Compound	Space group	Case	Functional	Remark	Result
ZnC3O3N5H5	Cc	-	ML-r²SCAN+rVV10 and HSE06	-	ε(0) 4.73
Zn0.9375Mg0.0625S0.9375Te0.0625/In0.75Al0.25P on Al0.9375Ga0.0625As(001)	-	-	ML-HSE06 + SOC	this method failed a lab check	valence-band offset (first layer minus the second layer) -0.52 eV
RuInRa2O6	C2/m	-	ML-PBEsol+U	-	ε(0) 26.1
Rb4InSbO6	C2	-	ML-r2SCAN	-	estimated energy band gap 2.74 eV
Co9RuMn2	P4/mmm	-	ML-r2SCAN	-	Drude plasma energy ħΩ_p 4.76 eV
TaNi2	I4/mmm	-	ML-r2SCAN	-	Drude plasma energy ħΩ_p 4.35 eV
C6H6I2N2O	P-1	-	ML-r2SCAN	-	ε∞ (r2SCAN) 3.68
I41/amd Sn(100) on Fddd RuGa2(001)	-	-	ML-r²SCAN+rVV10 with HSE06 band edges	this method failed a lab check	Schottky barrier Φn 0.78 eV
BaTi0.75Ge0.25O3/Ca0.5Pb0.5Zr0.5Hf0.5O3 on BaSnO3(001)	-	-	an ML model of a dielectric-dependent hybrid + SOC	this method failed a lab check	valence-band offset (first layer minus the second layer) -0.66 eV
BeTiO3	R-3	-	ML-r2SCAN	-	ε∞ (r2SCAN) 5.09
Ca2LiSiN3	P2_1/c	substitutional carbon impurity at the nitrogen site	ML-DD-RSH-CAM	further charges may be stable	acceptor ionization energy (0/-) 2.06 eV
SrCaTe2	P63/mmc	-	ML-r²SCAN+rVV10	-	estimated energy band gap 1.91 eV
Zn2Cr2F7	C2/c	-	ML-HSE06	-	estimated energy band gap 2.75 eV
Al4AuPt3La2	P-4m2	-	ML-r2SCAN	-	formation energy per atom -1.10 eV atom⁻¹
Nb3In/Si (111) Schottky junction	-	-	ML-r²SCAN with HSE06 band edges	this method failed a lab check	Schottky barrier Φn 0.33 eV
Tl2Li2SeO3	C2	-	ML-r2SCAN	-	CBM effective mass 0.259 m₀
Ag4HgGe2S7	Cc	(010) surface	an ML model of the study of adsorption in HSE06+D4 (starting from r²SCAN+rVV10's structures)	-	sulfur adsorption energy E_ads at the HSE06-D4 level 0.34 eV
Ag3Ta8CN	P2_1/c	-	ML-HSE06	-	estimated energy band gap 0.00 eV
ordered Ba0.5Sr0.5Al2O4	Imm2	300 K	ML-r2SCAN	-	isotopically pure κph 4.0 W m-1 K-1
CdSe/Hg0.4375Cd0.5625Se on GaSb(001)	-	-	ML-HSE06 + SOC	this method failed a lab check	conduction-band offset (second layer minus the first layer) -0.54 eV
SrGaIn3	I4mm	-	ML-r2SCAN	-	Drude plasma energy ħΩ_p 4.41 eV
a-Ge0.04Sb0.59Se0.37	-	-	ML-r²SCAN+rVV10	a learned potential made the glass	E-modulus 25.7 GPa
a-Ga0.95Ti0.05O1.52	-	-	an ML model of a learned potential	-	mass per unit volume 4.28 g/cm³
ordered ZnSe0.2Te0.8	I-4m2	(100) facet	ML-r2SCAN	-	surface energy 0.34 J/m2